Surrogate-model predictions for real and hypothetical materials (not calculations):

Compound, Functional, Remark, Work of separation [J m-2]
"Cr₂AlC (0001) on Cr₃C₂ (001), coincidence cell 2", ML-r²SCAN+rVV10, this method failed a lab check, 5.8